Properties predicted by machine learning for possibly hypothetical materials (not calculations).

Calculations on the BiAlO₃/LaInO₃ heterojunction, coherently strained to (001)-oriented LaScO₃ with an ML model of a dielectric-dependent hybrid + SOC (remark: this method failed a lab check) yield a valence band offset (BiAlO₃ relative to LaInO₃) of 0.50 eV. With ML-DFT-r2SCAN, we obtain for amorphous La49Si43Al8 oxynitride with 21% N (remark: a learned potential made the glass) a ΔEf of -2.95 eV per atom. Calculations on BaMoS4 (space group I41/a) with ML-r2SCAN+rVV10 (remark: without LO-TO splitting) yield a highest optical phonon frequency at Γ of 501 cm⁻¹. With ML-r2SCAN with HSE06 band edges, we obtain for P(S) in silicon disulfide (space group P2₁/c, No. 14) (remark: further charges may be stable) a (0/+1) charge transition level above the VBM of 1.01 eV. With ML-r2SCAN+rVV10 with HSE06 band edges, we obtain for a film of RuAl(110) on Ti-terminated PbTiO₃(100) an n-type Schottky barrier of 0.73 eV. Calculations on neutral V(Au) in HfIrAu (space group I4/m, No. 87) (μ_Au at the Au-rich limit) with ML-DFT-r2SCAN yield an E_f of 1.41 eV. With ML-DFT-r2SCAN, we obtain for AlN(0001) covered by GdSi an interface energy per unit area of 1.73 J/m^2. Calculations on amorphous 38.8Al₂O₃–50.7SiO₂–10.4La₂O₃ (mol%) with ML-DFT-r2SCAN (remark: a learned potential made the glass) yield a static relative permittivity εr of 8.8.